Learned estimates of DFT results for real and hypothetical materials (not calculations).

[ML-r²SCAN] Sb16Se3S9O12 (P-1): electronic contribution to the dielectric constant from r2SCAN = 8.3
[ML-HSE06, on the structure from r2SCAN] LiSbAs2O7 (C2): high-frequency dielectric constant (HSE06) = 3.39
[ML-r²SCAN] BeCdCu2O3 (P-3m1): clamped-ion dielectric permittivity ε(∞) = 5.82
[ML-HSE] PtGeSe4 (P2/m): clamped-ion dielectric permittivity ε(∞) = 12.8
[ML-HSE] Nb2CrO6 (Pnna): clamped-ion dielectric permittivity ε(∞) = 5.77
[ML-HSE] Ti2SiH2O7 (C2/m): clamped-ion dielectric permittivity ε(∞) = 3.52
[ML-r²SCAN] Na2CrO4 (Fd-3m): electronic contribution to the dielectric constant from r2SCAN = 2.97
[ML-HSEsol] Cs3SbS4 (R3c): clamped-ion dielectric permittivity ε(∞) = 3.40
[ML-HSE] Cs2Na4Be2O5 (C2/m): clamped-ion dielectric permittivity ε(∞) = 2.76
[ML-r²SCAN] CdRh2Se4 (Fd-3m): clamped-ion dielectric permittivity ε(∞) = 14.0
[ML-r2SCAN0] C13H9NO2 (P2_1): clamped-ion dielectric permittivity ε(∞) = 2.99
[ML-HSE] AgCoGeO4 (P3_121): clamped-ion dielectric permittivity ε(∞) = 4.12
[ML-HSE] BaCaTaN3 (Cc): clamped-ion dielectric permittivity ε(∞) = 5.11
[ML-r2SCAN+U and HSE06] TbVO3 (Pnma): clamped-ion dielectric permittivity ε(∞) = 4.72
[ML-HSE] SrGaF5 (C2/c): clamped-ion dielectric permittivity ε(∞) = 1.98
[ML-HSE06, on the structure from r2SCAN] CaCd(CO3)2 (R-3): high-frequency dielectric constant (HSE06) = 2.79
[ML-r2SCAN and r2SCAN+rVV10] NaY(IO3)4 (Cc): clamped-ion dielectric permittivity ε(∞) = 3.77
[ML-r²SCAN] PbO (lead(II) oxide) (P2_12_12_1): clamped-ion dielectric permittivity ε(∞) = 6.20
[ML-r²SCAN] CeP2S6 (P-1): electronic contribution to the dielectric constant from r2SCAN = 5.98
[ML-HSE] GdZr2FeF14 (Immm): clamped-ion dielectric permittivity ε(∞) = 2.18
[ML-HSE] Mg4Al2O9 (C2/c): clamped-ion dielectric permittivity ε(∞) = 2.79
[ML-HSE] Cs8AsP7 (P2_12_12_1): clamped-ion dielectric permittivity ε(∞) = 4.91
[ML-HSE06, on the structure from HSEsol] Cs2V4O10(CO3) (P1): high-frequency dielectric constant (HSE06) = 2.93
[ML-HSE] YAgO2 (P-42_1m): clamped-ion dielectric permittivity ε(∞) = 4.41